Note: every value here is a machine-learned estimate of the named method's result; none was calculated or measured. Some random noise has been added.

The estimated HSE06 data give the binding energy (drop in energy from two distant neutral defects to one neutral pair) for the first-neighbour pair formed by the O interstitial and H on the P sublattice in InP as 1.9 eV.
This section concerns the nearest-neighbour pair of the Sc-on-B substitution and an empty B lattice site in zinc-blende BAs, whose pairing energy (isolated neutral defects minus neutral pair, positive if bound) in estimated HSE06 is 2.7 eV.
Based on estimated HSE06, the neutral-pair binding energy for a vacancy on the O sublattice in Si2N2O after capturing one Cl atom in an interstitial position is estimated at 6.2 eV.
For the defect-pair binding energy (all species neutral, positive for attraction) for the nearest-neighbour configuration of an extra Mn atom between lattice sites and Ge substituting for Sn in litharge-type SnO, the estimated HSE06 value is about -0.3 eV.
Result for the nearest-neighbour configuration of the Fe interstitial and the Mo interstitial in anatase TiO2, estimated HSE06 level, neutral complex binding energy: 0.2 eV.
Using estimated HSE06, we find that the pair binding strength (energy by which the neutral pair lies below its separate neutral constituents) for interstitial H immediately neighbouring the As_F substitutional defect in fluorite CaF2 is 5.3 eV.
Estimated neutral-state binding energy for the Zn_i defect in the first coordination shell of a single Zr interstitial in Cu2O (Pn-3m) (estimated HSE06): 1.9 eV.
For interstitial Al next to the P-on-O substitution in cuprite Cu2O, the estimated HSE06 binding energy (cost of moving the two defects far apart, all species neutral) is 2.3 eV.
Applied to the first-neighbour pair formed by interstitial Co and substitutional vanadium on the Sc site in bixbyite Sc2O3, estimated HSE06 gives the neutral-pair binding energy (positive when the pair is more stable than its separate neutral parts) as 1.93 eV.
With the estimated HSE06 functional, the binding energy for the defect formed when a vacant Hf site captures Co at an interstitial site in HfZrO4 (Pc) (remark: all defects neutral) works out to about 8.88 eV.
System: one Cu atom in an interstitial position and the Sc interstitial in adjacent positions in the TiO2 (I41/amd) lattice; functional: estimated HSE06; binding energy (drop in energy from two distant neutral defects to one neutral pair): -0.2 eV.
